Machine-learning estimates for materials that may not exist (not calculations).

At the ML-r²SCAN level, Ag8TiSe6 (silver titanium selenide) [Pmn2_1] shows a mh* of 1.38 m₀. According to ML-r²SCAN, Na2Mn2OS2 [P4/nmm] has a mh* of 2.80 m₀. According to ML-r²SCAN+U, FrCs2Rb3Mn4I14 [P1] has a mh* of 4.7 m₀. At the ML-HSE06 with spin-orbit coupling where it matters, averaged at 300 K, over all directions level, Sn6Bi12PbSe25 [Cmc21] shows a ⟨mh*⟩ (HSE06) of 0.78 m₀. According to ML-r²SCAN, Fr2K6Rb2H5F5 [C2/m] has a mh* of 4.5 m₀. At the ML-r²SCAN+rVV10 level, CsAgThS3 (cesium silver thorium sulfide) [Cmcm] shows a mh* of 1.61 m₀. According to ML-r²SCAN, Li8CeO6 (lithium cerium oxide) [R-3] has a mh* of 3.3 m₀. At the ML-r²SCAN+U level, Zn7NiAs16O32 [Pmmm] shows a mh* of 3.9 m₀. At the ML-HSE06 with spin-orbit coupling where it matters, averaged at 300 K, over all directions level, Cu3Ga3Ge5P8S4 [I-4] shows a ⟨mh*⟩ (HSE06) of 0.56 m₀. According to ML-r²SCAN, La4NbCu3S3O10 [Pmn2_1] has a mh* of 1.81 m₀. At the ML-r²SCAN level, Li3PdRh3O8 (lithium palladium rhodium oxide) [R3m] shows a mh* of 4.8 m₀. At the ML-r²SCAN+U level, La3Bi5O12 (lanthanum bismuth oxide) [P2_1] shows a mh* of 6.3 m₀.